ML estimates for known or invented materials.

Formula; Method; Interface energy E_int [J/m^2]
V₃Sb/indium phosphide (110) stack; ML-DFT-r2SCAN; 0.57
CrSi on AlGaAs2(001); ML-DFT-r2SCAN; 1.88
palladium silicide/zinc sulfide (110) stack; ML-DFT-r2SCAN; 1.35
HfIr₃/aluminum antimonide (001) stack; ML-DFT-r2SCAN; 0.69
PdGa5 on 6H-SiC(0001); ML-DFT-r2SCAN; 1.36
niobium-tin/α-Ga₂O₃(0001) stack; ML-DFT-r2SCAN; -0.62
AuSn/AlGaN₂(101̄0) stack; ML-DFT-r2SCAN; 1.57
VSi2 on InAlAs2(001); ML-DFT-r2SCAN; 1.68
tantalum monoboride/InAlAs₂(001) stack; ML-DFT-r2SCAN; 2.01
Hf₅Si₃/silicon(111) stack, with H segregated at the interface; ML-DFT-r2SCAN; 0.88
CuGa2 on diamond(110); ML-DFT-r2SCAN; 3.70
trinickel boride/SiGe(100) stack; ML-DFT-r2SCAN; 0.38
palladium hydride/silicon(110) stack, with Ag segregated at the interface; ML-DFT-r2SCAN; -0.70
TiNi₂Ga/zinc selenide (001) stack; ML-DFT-r2SCAN; 0.51
Fe3Ge on GaSb(001); ML-DFT-r2SCAN; 2.03
PdCoO₂/zinc oxide (0001) stack; ML-DFT-r2SCAN; -0.12
platinum dialuminide/silicon(110) stack; ML-DFT-r2SCAN; 0.98
Ni₃Sn₄/zinc oxide (0001̄) stack; ML-DFT-r2SCAN; 1.14
V3Ir on diamond(110); ML-DFT-r2SCAN; 3.74
osmium/gallium nitride (0001) stack; ML-DFT-r2SCAN; 2.80
VIr/AlGaSb₂(110) stack; ML-DFT-r2SCAN; 0.85
platinum dialuminide/6H-SiC(0001̄) stack; ML-DFT-r2SCAN; 1.87
Nb5Si3 on Cd2SeTe(001); ML-DFT-r2SCAN; 0.93
NbH2 on CdTe(001); ML-DFT-r2SCAN; 0.98